Surrogate-model predictions

| compound | method | remark | work of separation [J/m²] |
|---|---|---|---|
| cubic HoAuSn(110) with a cubic ZrN(100) overlayer | ML-estimated r2SCAN+rVV10 | this method failed a lab check: work of separation | 1.87 |
| cubic YRh2(110) with a tetragonal NbGa3(112) overlayer | ML-estimated r2SCAN+rVV10 | - | 3.28 |